Note: every value here is a machine-learned estimate of the named method's result; none was calculated or measured. Some random noise has been added.

Density functional theory with ML-estimated HSE06 puts the total neutral-cluster binding energy for the C2Bi2V cluster in germanium at 3.6 eV.
The ML-estimated HSE06 result for the pairing energy (isolated neutral defects minus neutral pair, positive if bound) of the 1NN complex of Ga substituting for Si with a single N atom replacing Si in Si is 2.0 eV.
Using ML-estimated HSE06, we find that the binding energy (separated minus paired, all defects neutral) for a single B atom replacing Si directly beside the Zr_i defect in Si (Fd-3m) is 1.3 eV.
For B occupying one Si site next to the Pt_Ge substitutional defect in SiGe, ordered as zinc blende (the real alloy is random), the pairing energy (isolated neutral defects minus neutral pair, positive if bound) at the ML-estimated HSE06 level of theory is -0.26 eV.
ML-estimated HSE06 | Ni substituting for Si paired with Hf on a host lattice site at nearest-neighbour distance in Si (Fd-3m) | pair stabilization energy (energy saved by combining two neutral defects into a neutral complex) | 2.0 eV
For reference, the ML-estimated HSE06 neutral binding energy (referenced to the two isolated neutral defects, positive if pairing is favoured) for the nearest-neighbour pair of Sb on the Si sublattice and substitutional Be on the Si site in silicon is 2.05 eV.
ML-estimated HSE06 puts the pair binding energy for Cl on the Ge sublattice immediately neighbouring the W-on-Ge substitution in Ge (remark: all defects neutral) at 2.4 eV.
If ML-estimated HSE06 is used for F substituting for Si as a nearest neighbour of substitutional Co in Si (Fd-3m), the resulting binding energy (cost of moving the two defects far apart, all species neutral) is about 2.35 eV.
Here the incremental interstitial binding energy for germanium containing the Pd interstitial attached to the vacancy-centred Ga4V cluster (remark: all defects neutral) is given by ML-estimated HSE06 as 2.83 eV.
Estimated binding energy (energy released when two neutral defects form a neutral pair) for SiGe (F-43m) with W substituting for Ge sitting right next to interstitial Al (ML-estimated HSE06): about 2.2 eV.
For the complex binding energy (sum of the two neutral formation energies minus that of the neutral pair) of a complex of the In-on-Si substitution and B at an interstitial site at nearest-neighbour separation in SiGe (F-43m), ML-estimated HSE06 yields 1.1 eV.
The total binding energy (neutral cluster relative to all its separate neutral parts, positive if bound) that ML-estimated HSE06 assigns to a vacancy with three Bi and one P on neighbouring lattice sites in silicon is 6.94 eV.
Next is the 1NN complex of P substituting for Si with an interstitial vanadium atom in silicon, where ML-estimated HSE06 puts the defect-pair binding energy (all species neutral, positive for attraction) at 0.9 eV.
[ML-estimated HSE06] The neutral-pair binding energy (positive when the pair is more stable than its separate neutral parts) for a pair of adjacent defects in Ge comprising Ru on a host lattice site and one Ni atom in an interstitial position is 1.0 eV.
Based on ML-estimated HSE06, the neutral complex binding energy for an extra B atom between lattice sites next to Ag on the Ge sublattice in germanium is estimated at about 2.44 eV.
The value we adopt for the ML-estimated HSE06 pair stabilization energy (energy saved by combining two neutral defects into a neutral complex) of silicon with the O_i defect sitting right next to La substituting for Si is about 0.98 eV.
If you need the binding energy (separated minus paired, all defects neutral) for the Fe-on-Si substitution and the V_Ge defect side by side in SiGe, ML-estimated HSE06 gives 1.68 eV.
